ML estimates for known or invented materials.

formula; theory; remark; result
Zr0.6Si0.4O1.22N0.52 on top of Ga2AsSb; ML-r²SCAN with hybrid band edges; "a learned potential made the glass; this method failed a lab check"; conduction band offset (CBO, Zr0.6Si0.4O1.22N0.52 minus Ga2AsSb) 1.94 eV
La0.9Al0.1O1.5 on top of silicon; ML-r²SCAN with hybrid band edges; "a learned potential made the glass; this method failed a lab check"; conduction band offset (CBO, La0.9Al0.1O1.5 minus Si) 1.92 eV
amorphous Al0.8In0.2O1.29N0.14 on 4H-SiC; ML-r²SCAN with hybrid band edges; "a learned potential made the glass; this method failed a lab check"; conduction band offset (CBO, Al0.8In0.2O1.29N0.14 minus 4H-SiC) -0.60 eV
amorphous Ta0.8Sr0.2O2.2 on Si; ML-r²SCAN with hybrid band edges; "a learned potential made the glass; this method failed a lab check"; conduction band offset (CBO, Ta0.8Sr0.2O2.2 minus Si) 0.84 eV
amorphous Al0.5Be0.5O1.07N0.12 on 4H-SiC; ML-r²SCAN with hybrid band edges; "a learned potential made the glass; this method failed a lab check"; conduction band offset (CBO, Al0.5Be0.5O1.07N0.12 minus 4H-SiC) 1.27 eV
Ti0.9Er0.1O1.67N0.19 on top of 4H-SiC; ML-r²SCAN with hybrid band edges; "a learned potential made the glass; this method failed a lab check; 4f levels left out"; conduction band offset (CBO, Ti0.9Er0.1O1.67N0.19 minus 4H-SiC) -0.63 eV
N2Tm2O7 on top of gallium phosphide; ML-r²SCAN with hybrid band edges; "a learned potential made the glass; this method failed a lab check; 4f levels left out"; conduction band offset (CBO, N2Tm2O7 minus GaP) 1.04 eV
Ba0.5P0.5O1.27N0.32 on top of gallium nitride; ML-r²SCAN with hybrid band edges; "a learned potential made the glass; this method failed a lab check"; conduction band offset (CBO, Ba0.5P0.5O1.27N0.32 minus GaN) 2.50 eV
BeZrO3 on top of single-layer molybdenum ditelluride; ML-r²SCAN with hybrid band edges; "a learned potential made the glass; this method failed a lab check"; conduction band offset (CBO, BeZrO3 minus MoTe2) 1.91 eV
amorphous Ca2Ga2O5 on 4H-SiC; ML-r²SCAN with hybrid band edges; "a learned potential made the glass; this method failed a lab check"; conduction band offset (CBO, Ca2Ga2O5 minus 4H-SiC) -0.60 eV
Be0.8Hf0.2O1.2 on top of 4H-SiC; ML-r²SCAN with hybrid band edges; "a learned potential made the glass; this method failed a lab check"; conduction band offset (CBO, Be0.8Hf0.2O1.2 minus 4H-SiC) 1.60 eV
amorphous Ga0.8In0.2O1.29N0.14 on InP; ML-r²SCAN with hybrid band edges; "a learned potential made the glass; this method failed a lab check"; conduction band offset (CBO, Ga0.8In0.2O1.29N0.14 minus InP) 0.09 eV
Nb0.6Ga0.4O2.1 on top of silicon; ML-r²SCAN with hybrid band edges; "a learned potential made the glass; this method failed a lab check"; conduction band offset (CBO, Nb0.6Ga0.4O2.1 minus Si) 0.41 eV
N0.6Ta0.4O2.5 on top of 4H-SiC; ML-r²SCAN with hybrid band edges; "a learned potential made the glass; this method failed a lab check"; conduction band offset (CBO, N0.6Ta0.4O2.5 minus 4H-SiC) 0.86 eV
YLaO3 on top of germanium; ML-r²SCAN with hybrid band edges; "a learned potential made the glass; this method failed a lab check"; conduction band offset (CBO, YLaO3 minus Ge) 2.64 eV
Ba0.7Al0.3O1.15 on top of silicon; ML-r²SCAN with hybrid band edges; "a learned potential made the glass; this method failed a lab check"; conduction band offset (CBO, Ba0.7Al0.3O1.15 minus Si) 1.37 eV
lutetium scandate on top of 3C-SiC; ML-r²SCAN with hybrid band edges; "a learned potential made the glass; this method failed a lab check"; conduction band offset (CBO, LuScO3 minus 3C-SiC) 2.81 eV
HfZnO3 on top of 4H-SiC; ML-r²SCAN with hybrid band edges; "a learned potential made the glass; this method failed a lab check"; conduction band offset (CBO, HfZnO3 minus 4H-SiC) -0.15 eV
amorphous Hf0.9Si0.1O2 on SiGe3; ML-r²SCAN with hybrid band edges; "a learned potential made the glass; this method failed a lab check"; conduction band offset (CBO, Hf0.9Si0.1O2 minus SiGe3) 2.47 eV
Si0.6Sm0.4O1.1N0.47 on top of 4H-SiC; ML-r²SCAN with hybrid band edges; "a learned potential made the glass; this method failed a lab check; 4f levels left out"; conduction band offset (CBO, Si0.6Sm0.4O1.1N0.47 minus 4H-SiC) 1.44 eV
Sc0.9Sr0.1O1.45 on top of single-layer molybdenum disulfide; ML-r²SCAN with hybrid band edges; "a learned potential made the glass; this method failed a lab check"; conduction band offset (CBO, Sc0.9Sr0.1O1.45 minus MoS2) 3.14 eV
B2Ca2O5 on top of Ga2AsSb; ML-r²SCAN with hybrid band edges; "a learned potential made the glass; this method failed a lab check"; conduction band offset (CBO, B2Ca2O5 minus Ga2AsSb) 3.11 eV
Ge0.7Zr0.3O2 on top of 4H-SiC; ML-r²SCAN with hybrid band edges; "a learned potential made the glass; this method failed a lab check"; conduction band offset (CBO, Ge0.7Zr0.3O2 minus 4H-SiC) 0.41 eV
Nb0.7Er0.3O2.2 on top of gallium nitride; ML-r²SCAN with hybrid band edges; "a learned potential made the glass; this method failed a lab check; 4f levels left out"; conduction band offset (CBO, Nb0.7Er0.3O2.2 minus GaN) 0.97 eV
Ga0.8Sc0.2O1.09N0.27 on top of single-layer molybdenum disulfide; ML-r²SCAN with hybrid band edges; "a learned potential made the glass; this method failed a lab check"; conduction band offset (CBO, Ga0.8Sc0.2O1.09N0.27 minus MoS2) 0.79 eV
amorphous Si0.8Mg0.2O1.8 on InAs; ML-r²SCAN with hybrid band edges; "a learned potential made the glass; this method failed a lab check"; conduction band offset (CBO, Si0.8Mg0.2O1.8 minus InAs) 4.79 eV
Ca0.7Si0.3O1.11N0.12 on top of SiGe; ML-r²SCAN with hybrid band edges; "a learned potential made the glass; this method failed a lab check"; conduction band offset (CBO, Ca0.7Si0.3O1.11N0.12 minus SiGe) 2.01 eV
Al0.5Sc0.5O0.91N0.39 on top of SiGe3; ML-r²SCAN with hybrid band edges; "a learned potential made the glass; this method failed a lab check"; conduction band offset (CBO, Al0.5Sc0.5O0.91N0.39 minus SiGe3) 2.00 eV
Si0.7Ca0.3O1.7 on top of SiGe; ML-r²SCAN with hybrid band edges; "a learned potential made the glass; this method failed a lab check"; conduction band offset (CBO, Si0.7Ca0.3O1.7 minus SiGe) 2.99 eV
Ta0.9Lu0.1O2.4 on top of gallium nitride; ML-r²SCAN with hybrid band edges; "a learned potential made the glass; this method failed a lab check"; conduction band offset (CBO, Ta0.9Lu0.1O2.4 minus GaN) 1.33 eV
yttrium oxide on top of 4H-SiC; ML-r²SCAN with hybrid band edges; "a learned potential made the glass; this method failed a lab check"; conduction band offset (CBO, Y2O3 minus 4H-SiC) -0.21 eV
Tm0.9Ga0.1O1.5 on top of Ge7Sn; ML-r²SCAN with hybrid band edges; "a learned potential made the glass; this method failed a lab check; 4f levels left out"; conduction band offset (CBO, Tm0.9Ga0.1O1.5 minus Ge7Sn) 2.92 eV